Machine-learning estimates for real and hypothetical materials.

Compound & Symmetry & System & Functional & Remark & Result \\
\hline
YSc12Al2CoO24 & P1 & (112) surface, from the bulk band edges & ML-r²SCAN & - & ionization energy 6.22 eV \\
In$_7$Bi$_8$ & No. 164 & (01-11) face & ML-r2SCAN+rVV10 & - & surface energy 0.46 J m-2 \\
HfZrCo & Ima2 & - & ML-r²SCAN & - & resistivity ρ at 300 K 100 μΩ cm \\
Tb$_7$YCu$_8$S$_{16}$ & No. 5 & - & ML-vdW-DF3-opt2 & 4f levels left out & predicted band gap 1.30 eV \\
CsScO$_2$ & No. 14 & - & ML-r²SCAN & - & bulk modulus K 41.3 GPa \\
K$_2$(NO$_2$)Br & No. 61 & - & ML-HSE06 & - & predicted band gap 4.64 eV \\
Ba$_5$CuAs$_8$O$_{26}$ & No. 36 & (1 0 0) face, from the bulk band edges & ML-HSE06 & - & ionization energy 8.03 eV \\
TlSbP2Se6 & P21 & F on Se's site & ML-HSE06 & further charges may be stable & trap level E$_t$ − E$_v$ (0/+1) 1.23 eV \\
PtSn & No. 191 & (0001) face & ML-RPBE & - & N adsorption energy (RPBE) 1.56 eV \\
Ga$_7$Ni$_{31}$Ge$_{21}$Pt & No. 123 & - & ML-r2SCAN, from the Fermi surface & - & average plasma frequency 4.21 eV \\
CdBi$_3$IrAu & No. 8 & (2 0 -1) face & ML-r²SCAN & - & surface energy 0.49 J m-2 \\
Ca$_2$IrCu$_3$ & No. 166 & (10-11) face & an ML model of the study of adsorption in HSE06 (starting from r2SCAN's structures) & - & E$_{ad}$ of H using HSE06 -0.76 eV \\
MgO & P63mc & Mg vacancy, in the growth that favours it most & ML-r2SCAN with HSE06 band edges & further charges may be stable & ΔH$_f$ (E$_F$ = E$_{VBM}$ + E$_g$/2) 3.15 eV \\
a-Zn$_{19.8}$In$_{18.9}$Ga$_{5.3}$O$_{56}$ & - & - & ML-r2SCAN+rVV10 & a learned potential made the glass & per-atom formation energy -1.71 eV atom⁻¹ \\
PoO & No. 2 & - & ML-r2SCAN+rVV10 & - & bulk modulus K 41.0 GPa \\
Bi$_3$AuSe$_2$ & No. 164 & - & ML-r²SCAN & - & rigidity modulus 15.9 GPa \\